# ML estimates for real and hypothetical materials

* Au2SiSe3 (Cmc21): ML-r²SCAN+rVV10 and r²SCAN binding energy of the electron polaron 5 meV
* Ca8SeS3O20 (Pmc21): ML-r2SCAN binding energy of the electron polaron 248 meV
* In2MgTe2O2 (P1): ML-r²SCAN+rVV10 and r²SCAN binding energy of the electron polaron 22 meV
* NaSm3SiTe7 (P63): ML-r2SCAN binding energy of the electron polaron 20 meV
* Sr2GeO4 (I4/mmm): ML-r2SCAN binding energy of the electron polaron 126 meV
* Si5Ge3Se12S5 (P-42c): ML-r²SCAN+rVV10 and r²SCAN binding energy of the electron polaron 27 meV
* InHfBO5 (P31): ML-r2SCAN binding energy of the electron polaron 140 meV
* MgBe4CdIn4Se10 (P-1): ML-r2SCAN binding energy of the electron polaron 25 meV
* Be5Te4S (R3m): ML-r²SCAN+rVV10 and r²SCAN binding energy of the electron polaron 17 meV
* PdBi2CaO6 (R3): ML-r2SCAN binding energy of the electron polaron 98 meV
* Zn2AlO2N (Cmc21): ML-r2SCAN binding energy of the electron polaron 69 meV
* Ni2Cu4Cd2SeS7 (Pmn21): ML-r2SCAN binding energy of the electron polaron 14 meV
* NaP4N7 (Pnma): ML-r2SCAN binding energy of the electron polaron 176 meV
* SrTeO4 (Cmce): ML-r2SCAN binding energy of the electron polaron 135 meV
* ZrSrTeO6 (P-31c): ML-r2SCAN binding energy of the electron polaron 186 meV
* BaNb6B2O19 (C2/c): ML-r2SCAN binding energy of the electron polaron 260 meV